Learned estimates of DFT results for known or invented materials.

When Ca3RuSe2Cl6 (space group P21/c) is calculated with ML-r2SCAN+rVV10 shifted to the HSE06 gap, the V-number is 9.

We ran ML-r2SCAN+rVV10 shifted to the HSE06 gap on C₁₆H₂₀CoN₁₄Se₂ (space group P1̄) and found that its V-number is 38.

When La2HfO5 (space group Pnma) is calculated with ML-r2SCAN shifted to the HSE06 gap, the V-number is 41.

We ran ML-r2SCAN+rVV10 shifted to the HSE06 gap on Na₁₀LiAgC₁₂O₂₄ (space group P1̄) and found that its V-number is 44.

When NaPbB₅O₉ (space group P2₁/c) is calculated with ML-r2SCAN shifted to the HSE06 gap with spin–orbit coupling, the V-number is 42.

When N₁₀H₁₆Al₂ (space group P2₁/c) is calculated with ML-r2SCAN+rVV10 shifted to the HSE06 gap, the V-number is 48.

We ran ML-r2SCAN+rVV10 shifted to the HSE06 gap on SbNbO₄ (space group Pnma) and found that its V-number is 19.

We ran ML-r2SCAN shifted to the HSE06 gap on GdBSi2O7 (space group C2) and found that its V-number is 84.

When Rb₄Zn₃F₁₀ (space group I4/mmm) is calculated with ML-r2SCAN shifted to the HSE06 gap, the V-number is 91.

When Rb₂SnBrCl₅ (space group I4mm) is calculated with ML-r2SCAN+rVV10 shifted to the HSE06 gap, the V-number is 29.

We ran ML-r2SCAN+rVV10 shifted to the HSE06 gap on C10H7CuB7O (space group P-1) and found that its V-number is 14.

We ran ML-r2SCAN+U shifted to the HSE06 gap on Rb2Cu3CoF10 (space group P2/m) and found that its V-number is 32.

When Ba₂SrGe₃O₉ (space group P3̄m1) is calculated with ML-r2SCAN shifted to the HSE06 gap, the V-number is 25.

We ran ML-r2SCAN+rVV10 shifted to the HSE06 gap on InMnSnF₆ (space group Cm) and found that its V-number is 16.

We ran ML-r2SCAN shifted to the HSE06 gap on CeNaAsO₄ (space group Imma) and found that its V-number is 11.

When C₇H₅ClO₃ (space group P2₁/c) is calculated with ML-r2SCAN shifted to the HSE06 gap, the V-number is 14.